Wherever a method is named below, the value is a machine-learned estimate of what it would give, not a calculation or measurement. Some random noise has been added.

With ML-estimated r2SCAN, the segregation energy for C at a site normally held by Si sitting between the Er (hcp) film and the Si(110) surface (remark: an idealized interface) is -1.16 eV.
As for the Zr_i defect at the boundary between Si(110) and a film of Sr (remark: an idealized interface), the interface segregation energy with ML-estimated r2SCAN comes out at -2.3 eV.
Property: energy of segregation (dopant at the optimal interface site minus dopant in the semiconductor); system: an extra Au atom between lattice sites at the boundary between Ge(001) and a film of Ir2Si (remark: an idealized interface); ML-estimated r2SCAN value: -1.9 eV.
What does ML-estimated r2SCAN give for the interface segregation energy (referenced to the dopant inside the semiconductor, negative if the best interface site attracts it) of an interstitial Au atom in the interfacial region of RhSi (FeSi type)/Ge(110) (remark: an idealized interface)? -2.8 eV.
The dopant segregation energy (positive if the dopant prefers the semiconductor interior to every interface site) that ML-estimated r2SCAN assigns to Al occupying one Si site at the interface between Be5Au and Si(001) (remark: an idealized interface) is -1.9 eV.
The entry for an interface between Pd2As and Si(001) containing a single Li interstitial (remark: an idealized interface) records the ML-estimated r2SCAN solute segregation energy (energy with the dopant at its preferred interface site less that with it in the semiconductor) as -0.9 eV.
This section concerns a substitutional As atom at the interface that Si(110) forms with Ti3Ir (relaxed from COD 1537950) (remark: an idealized interface), whose interfacial segregation energy (energy at the preferred interface site, taking the semiconductor interior as zero) in ML-estimated r2SCAN is about -1.1 eV.
The ML-estimated r2SCAN number for the dopant segregation energy (best interface site relative to the semiconductor interior, negative if the interface is preferred) of interstitial N sitting between the K (bcc) film and the Si(001) surface (remark: an idealized interface) is -2.01 eV.
